formula; symmetry; system; method; remark; ε(−1/0) − Ev [eV]
O4 Sc3 V1; P6_3; N_O; ML-DD-RSH-CAM; further charges may be stable; 0.3
Sr3PbH2; Cmcm; In on Pb's site; ML-r2SCAN with HSE06 band edges; further charges may be stable; 0.4
calcium magnesium diphosphate; P-1; Li_Ca; ML-r2SCAN with HSE06 band edges; further charges may be stable; 1.8
Al2 Ge1 N4 Zn1; I-42m; Sc_Zn; ML-HSE06; further charges may be stable; 4.3